non-crystalline Si0.64Al0.36O0.27N1.03 was studied in ML-r2SCAN with HSE06's shift (remark: a learned potential made the glass; this method failed a lab check), where its estimated band gap energy by the Tauc method equals 4.69 eV.